Predictions of a model fitted to DFT for known or invented materials (not calculations).

ML-r2SCAN+rVV10 predicts that an Au(111) coating on SrO(110) (remark: this method failed a lab check) has an interface separation energy of 1.19 J/m².
ML-r2SCAN+rVV10 gives a Tl(0001) coating on B-terminated Mo2B(001) (remark: this method failed a lab check) an interface separation energy of 1.54 J/m².
ML-r2SCAN+rVV10 predicts that a Co(0001) coating on WSi2(110) (remark: this method failed a lab check) has an interface separation energy of 4.39 J/m².
ML-r2SCAN+rVV10 predicts that a K(110) coating on SnO2(110) (remark: this method failed a lab check) has an interface separation energy of 1.50 J/m².
ML-r2SCAN+rVV10 predicts that a Fe(110) coating on NiSi(011) (remark: this method failed a lab check) has an interface separation energy of 3.77 J/m².
ML-r2SCAN+rVV10 gives a Bi(0001) coating on LiCl(110) (remark: this method failed a lab check) an interface separation energy of 0.22 J/m².
ML-r2SCAN+rVV10 predicts that a Sb(0001) coating on Bi2O3(−101) (remark: this method failed a lab check) has an interface separation energy of 0.29 J/m².
ML-r2SCAN+rVV10 predicts that a K(110) coating on rock salt-type TaN(110) (remark: this method failed a lab check) has an interface separation energy of 1.30 J/m².
ML-r2SCAN+rVV10 predicts that a La(001) coating on ZnO(11−20) (remark: this method failed a lab check) has an interface separation energy of 2.48 J/m².
ML-r2SCAN+rVV10 gives a TiN(001) coating on Nb-terminated NbB2(0001) (remark: this method failed a lab check) an interface separation energy of 3.08 J/m².
ML-r2SCAN+rVV10 predicts that an In(101) coating on Li2SiO3(100) (remark: this method failed a lab check) has an interface separation energy of 0.35 J/m².
ML-r2SCAN+rVV10 predicts that Ta(110) on LaOBr(001) (matlockite structure) (remark: this method failed a lab check) has an interface separation energy of 0.52 J/m².